Estimated by a model fitted to DFT

formula	functional	remark	result
PtAl (110) (P2$_1$3) on BaTiO$_3$ (110) (P4mm)	estimated r2SCAN+rVV10	this method failed a lab check: work of separation	separation work 1.7 J/m2
Al (111) coating on YSi (111) (CrB structure)	estimated r2SCAN+rVV10	this method has passed no lab check, and failed one on pairs that react	ideal work of separation (W$_{sep}$) 1.74 J/m2
I41md NbP(001) on P-4m2 InGaAs2(100) [zincblende (110)]	estimated r2SCAN+rVV10	this method failed a lab check: work of separation	separation work 2.77 J/m2
I-43m Ca4Al6O13(100) on R-3m RbLaS2(10-14)	estimated r2SCAN+rVV10	-	separation work 1.03 J/m2
W (110) (Pm-3n) on ScPt$_3$ (110) (Pm-3m)	estimated r2SCAN+rVV10	-	separation work 5.56 J/m2
TbZn (110) (Pm-3m) on V$_3$B$_2$ (110) (P4/mbm)	estimated r2SCAN+rVV10	-	separation work 3.57 J/m2
Mo (110) coating on LiGaO$_2$ (100) (β-NaFeO2 structure)	estimated r2SCAN+rVV10	this method failed a lab check: a work of adhesion's change between two substrates	ideal work of separation (W$_{sep}$) 2.64 J/m2
Fm-3m K2PdCl6(111) on Fm-3m Tl2PtCl6(111)	estimated r2SCAN+rVV10	-	separation work 0.33 J/m2
MgCu$_2$ (110) (Fd-3m) on PbTiO$_3$ (100) (P4mm)	estimated r2SCAN+rVV10	this method failed a lab check: work of separation	separation work 1.77 J/m2
Os (0001) (P6$_3$/mmc) on SnS$_2$ (0001) (P-3m1)	estimated r2SCAN+rVV10	this method failed a lab check: work of separation	separation work 2.29 J/m2
Ni$_2$B (110) (I4/mcm) on RbYS$_2$ (0001) (R-3m)	estimated r2SCAN+rVV10	this method failed a lab check: work of separation	separation work 0.45 J/m2
Im-3m Mo(110) on R-3m Sb(01-15)	estimated r2SCAN+rVV10	-	separation work 2.47 J/m2